Estimated by a model fitted to DFT

estimated r2SCAN+rVV10 gives a film of R-3c Zr3O(10-11) on Pm-3m ScRh3(100) an ideal work of separation of 4.87 J m⁻².
estimated r2SCAN+rVV10 gives a film of C2/m CuAl(10-1) on P-3m1 Sc2C(01-11) an ideal work of separation of 2.52 J m⁻².
estimated r2SCAN+rVV10 predicts that a film of P4_2/mnm TaO2(100) on Im-3m Li(111) has an ideal work of separation of 1.37 J m⁻².
estimated r2SCAN+rVV10 gives a film of Pbcn W2C(111) on I4/mmm Ca2ZnN2(110) (remark: this method failed a lab check: work of separation) an ideal work of separation of 2.77 J m⁻².
estimated r2SCAN+rVV10 predicts that a film of P-62m CaAgP(0001) on P4_2/mbc PdSe(100) has an ideal work of separation of 1.6 J m⁻².
estimated r2SCAN+rVV10 gives a film of P6_3/mmc Ti2AlN(10-10) on P-6m2 WC(10-10) an ideal work of separation of 3.04 J m⁻².
estimated r2SCAN+rVV10 gives a film of Pm-3m HoRh(110) on Fm-3m YSe(100) an ideal work of separation of 1.5 J m⁻².
estimated r2SCAN+rVV10 predicts that a film of P4/mmm FePt(001) on Fm-3m Co2FeSi(100) has an ideal work of separation of 7.25 J m⁻².
estimated r2SCAN+rVV10 gives a film of Pm-3m NdCd(110) on I-42d CdSnAs2(110) (remark: this method failed a lab check: work of separation) an ideal work of separation of 1.61 J m⁻².
estimated r2SCAN+rVV10 gives a film of P3_121 IrGe4(10-10) on R-3m LaCuO2(01-12) (remark: this method failed a lab check: work of separation) an ideal work of separation of 1.1 J m⁻².
estimated r2SCAN+rVV10 gives Fm-3m Al(110) on Pm-3n V3Si(100) an ideal work of separation of 3.71 J m⁻².
estimated r2SCAN+rVV10 predicts that I41/amd HfSiO4(101) on P42/m PdS(101) has an ideal work of separation of 0.92 J m⁻².
estimated r2SCAN+rVV10 gives Fddd TiSi2(010) on Pm-3m YZn(110) an ideal work of separation of 2.59 J m⁻².
estimated r2SCAN+rVV10 gives a film of Cmce CoGe2(110) on P4/mbm Mo3B2(100) an ideal work of separation of 4.85 J m⁻².
estimated r2SCAN+rVV10 predicts that P21/c NdPO4(001) on I4/mmm Ca4Bi2O(001) has an ideal work of separation of 0.85 J m⁻².
estimated r2SCAN+rVV10 gives a film of Im-3m W(111) on R-3 ZnTiO3(0001) (remark: this method failed a lab check: work of separation) an ideal work of separation of 2.28 J m⁻².
estimated r2SCAN+rVV10 gives a film of P-3m1 SiTe2(01-11) on Fm-3m Pb(111) an ideal work of separation of 0.48 J m⁻².
estimated r2SCAN+rVV10 predicts that a film of P6/mmm LaGa2(10-11) on F-43m NiMnSb(100) has an ideal work of separation of 2.64 J m⁻².
estimated r2SCAN+rVV10 predicts that P63/mmc Sr(0001) on P-3m1 MgI2(0001) (remark: this method failed a lab check: work of separation) has an ideal work of separation of 0.27 J m⁻².
estimated r2SCAN+rVV10 gives I4/mcm Nb5Ge3(101) on Pbcn MgNb2O6(100) (remark: this method failed a lab check: work of separation) an ideal work of separation of 1.87 J m⁻².
estimated r2SCAN+rVV10 gives a film of P6_3/mmc Ru(10-10) on I-42d AgGaS2(110) (remark: this method failed a lab check: work of separation) an ideal work of separation of 2.43 J m⁻².
estimated r2SCAN+rVV10 predicts that a film of Pnnm CuSe2(010) on P6_3mc CdSe(10-10) (remark: this method failed a lab check: work of separation) has an ideal work of separation of 0.29 J m⁻².
estimated r2SCAN+rVV10 gives Zr(0001) on LiYF4(112) (scheelite structure) (remark: this method failed a lab check: a work of adhesion's change between two substrates) an ideal work of separation of 0.92 J m⁻².
estimated r2SCAN+rVV10 gives a film of P4/mmm MnIr(110) on Pm-3m ErMg(111) an ideal work of separation of 3.35 J m⁻².
estimated r2SCAN+rVV10 gives a film of P-3m1 NiTe2(0001) on P6/mmm LaCu2(10-10) an ideal work of separation of 1.87 J m⁻².
estimated r2SCAN+rVV10 gives I4/mcm Zr2Ni(211) on Pm-3m NiAl(110) an ideal work of separation of 3.41 J m⁻².
estimated r2SCAN+rVV10 predicts that a film of Fdd2 PtF4(110) on C2/c BiO2(100) has an ideal work of separation of 0.5 J m⁻².
estimated r2SCAN+rVV10 predicts that a film of P-3m1 SrMg2As2(0001) on I4/mmm Li2CN2(100) has an ideal work of separation of 0.68 J m⁻².
estimated r2SCAN+rVV10 gives a film of Pm-3m Cu3Au(111) on P4_2/mnm MgH2(101) (remark: this method failed a lab check: work of separation) an ideal work of separation of 1.6 J m⁻².
estimated r2SCAN+rVV10 gives Pnma SrGd2O4(001) on P212121 Ag2SiO3(010) an ideal work of separation of 1.55 J m⁻².
estimated r2SCAN+rVV10 gives a film of Pm-3n V3Sn(110) on F-43m NiMnSb(110) an ideal work of separation of 3.75 J m⁻².
estimated r2SCAN+rVV10 predicts that a film of Fdd2 Y3Ge5(001) on P-3m1 Ti2O(01-11) has an ideal work of separation of 2.44 J m⁻².